ML-r2SCAN gives Ca4Hf2NiO9 (P6_3/m) a lattice vibrational free energy at 298 K of 27 meV atom⁻¹.
ML-r²SCAN+rVV10 predicts that Y2ScBiAs (Cm) has a lattice vibrational free energy at 298 K of -37 meV atom⁻¹.
ML-r2SCAN gives Hf5CrSb3P (P3m1) a lattice vibrational free energy at 298 K of -31 meV atom⁻¹.
ML-r2SCAN predicts that SiAgRhSeO3 (C2/m) has a lattice vibrational free energy at 298 K of 32 meV atom⁻¹.